trirutile MgSb2O6(100) covered by orthorhombic CuSe2(010); ML-r2SCAN+rVV10 with HSE06 band edges (remark: this method failed a lab check); electron barrier: 0.03 eV
zircon-type HfSiO4(100) covered by tetragonal Nb4O5(100); ML-r2SCAN+rVV10 with HSE06 band edges (remark: this method failed a lab check); electron barrier: 2.60 eV
P6/mmm ScB2(0001) on P-4m2 HgCdTe2(001) [zincblende (100)]; ML-r2SCAN+rVV10 with HSE06 band edges (remark: this method failed a lab check); electron barrier: -0.44 eV
orthorhombic RuP2(001) covered by face-centered cubic Au(100); ML-r2SCAN+rVV10 with HSE06 band edges (remark: this method failed a lab check); electron barrier: 0.59 eV
tetragonal CuBSe2(101) covered by rhombohedral PdCoO2(01-12); ML-r2SCAN+rVV10 with HSE06 band edges (remark: this method failed a lab check); electron barrier: 1.83 eV
cubic RuSi(100) covered by tetragonal Zr9S2(001); ML-r2SCAN+rVV10 with HSE06 band edges (remark: this method failed a lab check); electron barrier: 0.41 eV
cubic Na2S(110) covered by cubic ZrC(100), fit 2; ML-r2SCAN+rVV10 with HSE06 band edges (remark: this method failed a lab check); electron barrier: 1.26 eV
pyrochlore Gd2Sn2O7(110) covered by TaN(10-11) [P-62m]; ML-r2SCAN+rVV10 with HSE06 band edges (remark: this method failed a lab check; 4f levels left out); electron barrier: 0.92 eV